These calculated values have been blurred a little, so none is exact.

Note that the approximate HSE06 (+/-) thermodynamic transition level below the conduction band edge for Mg on Zr's site next to interstitial H in monoclinic ZrO2 (P21/c) (remark: the host may rearrange around Mg_Zr–H_i(+1)) is about 3.99 eV.
Note on the $\mathrm{In_{Ga}}$–$\mathrm{Ga_{i}}$ complex in GaN (remark: the host may rearrange around In_Ga–Ga_i(-1)): (+/-) thermodynamic transition level below the conduction band edge with approximate HSE06 is about -0.41 eV.
As for the point defect $\mathrm{N_{P}}$ in GaP (remark: at or just beyond a band edge in HSE06), the (0/-) thermodynamic transition level below the conduction band edge with approximate HSE06 comes out at about -0.1 eV.
Approximate HSE06 predicts the (0/3-) thermodynamic transition level below the conduction band edge for the $\mathrm{F_{O}}$–$\mathrm{V_{O}}$ complex in ordered Hf$_{0.5}$Zr$_{0.5}$O$_2$ (Pc, #7, ordered arrangement of the alloy atoms) to be about 0.61 eV.
Question: For the $\mathrm{As_{Ge}}$–$\mathrm{Si_{Ge}}$ complex in argutite (GeO$_2$), what is the (+/-) thermodynamic transition level below the conduction band edge in approximate HSE06? Answer: about 0.1 eV.
The (2-/4-) thermodynamic transition level below the conduction band edge obtained with approximate HSE06 for the $\mathrm{C_{O}}$–$\mathrm{C_{O}}$ complex in ordered Hf$_{0.5}$Zr$_{0.5}$O$_2$ (Pc, #7, ordered arrangement of the alloy atoms) (remark: a level of C_O–C_O may be missing) is 0.4 eV.
If you need the (0/-) thermodynamic transition level below the conduction band edge for the $\mathrm{V_{S}}$–$\mathrm{H_{i}}$ complex in tungstenite (WS$_2$) (P6$_3$/mmc, #194), approximate HSE06 gives about 0.16 eV.
The approximate HSE06 value of the (6+/5+) thermodynamic transition level below the conduction band edge for the $\mathrm{F_{O}}$–$\mathrm{N_{O}}$ complex in baddeleyite (ZrO$_2$) (remark: F_O–N_O(+6) may not be converged; F_O–N_O(+5) may not be converged) is 4.77 eV.
Here the (2+/0) thermodynamic transition level below the conduction band edge for the $\mathrm{Cl_{S}}$–$\mathrm{Cl_{S}}$ complex in zinc-blende ZnS (F-43m, #216) (remark: the host may rearrange around Cl_S–Cl_S(0)) is given by approximate HSE06 as 0.89 eV.
System: Ga on Al's site next to interstitial H in alpha-Al2O3 (R-3c) (remark: some electrons of Ga_Al–H_i(-2) may be the host's own; Ga_Al–H_i(-3) has rearranged away from the named sites; some electrons of Ga_Al–H_i(-3) may be the host's own); functional: approximate HSE06; (2-/3-) thermodynamic transition level below the conduction band edge: 0.07 eV.
With the approximate HSE06 functional, the (0/-) thermodynamic transition level below the conduction band edge for the $\mathrm{B_{C}}$–$\mathrm{Mg_{C}}$ complex in cubic diamond (C) works out to about 3.62 eV.
The short answer is that the approximate HSE06 (3+/+) thermodynamic transition level below the conduction band edge for the $\mathrm{C_{O}}$–$\mathrm{Ti_{Al}}$ complex in sapphire (Al$_2$O$_3$) is about 5.61 eV.
At the approximate HSE06 level, the (+/-) thermodynamic transition level below the conduction band edge for the $\mathrm{C_{O}}$–$\mathrm{Mg_{Hf}}$ complex in ferroelectric orthorhombic HfO$_2$ is about 2.78 eV.
Note that the approximate HSE06 (2+/0) thermodynamic transition level below the conduction band edge for the $\mathrm{N_{P}}$–$\mathrm{P_{In}}$ complex in InP is about 1.01 eV.
